Rough figures, taken from calculations and perturbed at random.

At the approximate HSE06+SOC level, the hole barrier from the first layer into the second for Si/Si0.5Ge0.5 on Si(001) is about -0.4 eV.
For the hole barrier from the first layer into the second of Al0.75Ga0.25As0.25Sb0.75/AlSb on GaSb(001), approximate HSE06+SOC yields 0.0 eV.
In this work, the hole barrier from the first layer into the second for In0.125Al0.4375Ga0.4375As/In0.1875Al0.3125Ga0.5P on GaAs(001) at the approximate HSE06+SOC level is about 0.56 eV.
The hole barrier from the first layer into the second for the SiGe (6.25% Ge)/SiGe (34.375% Ge) interface on Si(001), according to approximate HSE06+SOC, is about -0.4 eV.
The approximate HSE06+SOC functional places the hole barrier from the first layer into the second for the Al0.625Ga0.375As0.6875P0.3125/AlGaAs (81.25% Al) interface on GaAs(001) at 0.25 eV.
Next is the SiGe (18.75% Ge)/Ge interface on Si0.8125Ge0.1875(001), where approximate HSE06+SOC puts the hole barrier from the first layer into the second at about -1.20 eV.
The value we adopt for the approximate HSE06+SOC hole barrier from the first layer into the second of the GaSb/ZnMgTe (68.75% Zn) interface on GaSb(110) is about 1.01 eV.
Density functional theory with approximate HSE06+SOC puts the hole barrier from the first layer into the second for the InAsP (25% P)/CdSSe (87.5% Se) interface on GaSb(110) at 0.63 eV.
Note that the approximate HSE06+SOC hole barrier from the first layer into the second for InAs0.5P0.5/In0.9375Ga0.0625As on InP0.9375Sb0.0625(110) is about -0.1 eV.
